Compound, Space group, Case, Method, Remark, Result
NiSbTe, "Pmn21, orthorhombic", -, ML-r2SCAN+rVV10, without LO-TO splitting, highest-frequency Γ mode without LO–TO splitting 213 cm⁻¹
(010)-oriented FeLuGe surface, "Pnma, orthorhombic", -, ML-r²SCAN, -, electron work function 3.87 eV
AgNi4Mg, "F-43m, cubic", -, ML-r²SCAN, -, ħω_p 4.63 eV
ordered KZn0.5Cd0.4375Hg0.0625As, "P1, triclinic", -, ML-HSE, -, estimated band-gap energy 0.98 eV
(112)-oriented LuPt2Ta surface, "Cmcm, orthorhombic", -, an ML model of the study of adsorption in HSE06+D4 (starting from r2SCAN's structures), -, energy change on carbon adsorption using the HSE06 hybrid functional with Grimme's D4 dispersion 2.00 eV
CdAg2GeSe2S2, "C2, monoclinic", 300 K, ML-r²SCAN, -, isotopically pure lattice thermal conductivity 0.47 W/m·K
Ba2Si, "Fm-3m, cubic", 300 K, ML-r²SCAN, -, isotopically pure lattice thermal conductivity 3.3 W/m·K
CoFeMgF6, "Cm, monoclinic", -, ML-HSE, -, estimated band-gap energy 3.68 eV